Surrogate-model predictions

1. cubic Y2O3 (Ia-3), As on O's site next to Hf on Y's site: ML-estimated HSE06 (remark: shallow levels aren't counted) transition level below conduction band (+2/+1) 3.56 eV
2. monoclinic ordered Hf0.5Zr0.5O2 (Pc, #7), K replacing Zr next to Y replacing Zr, alloy in an ordered configuration: estimated HSE06 binding energy (positive if they attract) (K_Zr(-3) + Y_Zr(-1) → K_Zr–Y_Zr(-4)) -0.41 eV
3. alpha-quartz GeO2 (P3121), La on Ge's site next to Zn on Ge's site: estimated HSE06 (remark: shallow levels aren't counted) transition level above valence band (+1/0) 1.51 eV
4. bixbyite Sc2O3 (Ia-3, #206), interstitial Zr diffusion, net charge +4: ML-estimated r²SCAN migration barrier 2.38 eV
5. GaN, Sn replacing Ga next to W replacing Ga: ML-HSE06 (remark: shallow levels aren't counted) transition level above valence band (+3/+2) 1.38 eV
6. monoclinic HfO2, As replacing Hf next to the Cu interstitial: surrogate HSE06 binding energy (positive if they attract) (As_Hf(-3) + Cu_i(-1) → As_Hf–Cu_i(-4)) 0.86 eV
7. α-quartz SiO2, Al replacing Si next to the Li interstitial: ML-predicted HSE06 (remark: shallow levels aren't counted) transition level above valence band (0/-2) 7.54 eV
8. monoclinic InGaZnO4 (P2/m, #10), Sn replacing Ga next to the Co interstitial, alloy in an ordered configuration: surrogate HSE06 binding energy (positive if they attract) (Sn_Ga(+1) + Co_i(+2) → Sn_Ga–Co_i(+3)) -0.97 eV
9. β-Ga2O3, Re replacing Ga next to Sr replacing Ga: surrogate HSE06 binding energy (positive if they attract) (Re_Ga(+1) + Sr_Ga(-1) → Re_Ga–Sr_Ga(0)) 0.49 eV
10. SiC (F-43m), S migration by the vacancy mechanism, 3C, on C's site, paired with a vacancy of C, charge -2: estimated HSE06 migration barrier 4.37 eV
11. wurtzite ZnO (P63mc), Al on Zn's site next to Y on Zn's site: surrogate HSE06 binding energy (positive if they attract) (Al_Zn(+1) + Y_Zn(+1) → Al_Zn–Y_Zn(+2)) -0.42 eV
12. θ-Al2O3 (C2/m, #12), K replacing Al next to Ta replacing Al: estimated HSE06 (remark: shallow levels aren't counted) transition level above valence band (+2/+1) 0.86 eV
13. CuAu-I ordered In0.5Ga0.5As, Cl replacing As next to Mn replacing In, alloy in an ordered configuration: ML-predicted HSE06 (remark: shallow levels aren't counted) transition level above valence band (+1/0) 0.61 eV
14. 2H-WS2, C replacing S next to Fe replacing W: surrogate HSE06 (remark: shallow levels aren't counted) transition level above valence band (0/-1) 0.68 eV
15. zinc-blende SiGe (F-43m), B on Si's site next to Ga on Ge's site, an ordered alloy: ML-estimated HSE06 binding energy (positive if they attract) (B_Si(-1) + Ga_Ge(-1) → B_Si–Ga_Ge(-2)) -0.5 eV
16. ZnTe, interstitial vanadium diffusion, doubly positive: ML-estimated r²SCAN migration barrier 1.25 eV
17. beta-Si3N4 (P63/m), Sc on Si's site next to Ti on Si's site: estimated HSE06 (remark: shallow levels aren't counted) transition level above valence band (-1/-2) 4.25 eV
18. rutile SnO2 (P42/mnm, #136), interstitial Sb diffusion, singly positive: ML-predicted r²SCAN migration barrier 0.89 eV
19. zircon-type HfSiO4, Fe replacing Hf next to a missing Si atom: ML-predicted HSE06 binding energy (positive if they attract) (Fe_Hf(-1) + v_Si(-3) → Fe_Hf–v_Si(-4)) -0.27 eV
20. monoclinic ZrO2 (P21/c, #14), interstitial Sb diffusion, triply positive: ML-estimated r²SCAN migration barrier 2.22 eV
21. molybdenite (MoS2) (P63/mmc, #194), Si replacing Mo next to the Co interstitial: estimated HSE06 binding energy (positive if they attract) (Si_Mo(-2) + Co_i(+1) → Si_Mo–Co_i(-1)) 1.31 eV
22. h-BN (P63/mmc, #194), B-on-N antisite next to K replacing B: estimated HSE06 binding energy (positive if they attract) (B_N(0) + K_B(+2) → B_N–K_B(+2)) 4.76 eV
23. CdTe, Cr interstitial next to the Li interstitial: ML-predicted HSE06 (remark: shallow levels aren't counted) transition level above valence band (+3/+2) 0.05 eV
24. GaP, Sc replacing Ga next to a missing P atom: estimated HSE06 binding energy (positive if they attract) (Sc_Ga(0) + v_P(-1) → Sc_Ga–v_P(-1)) 0.68 eV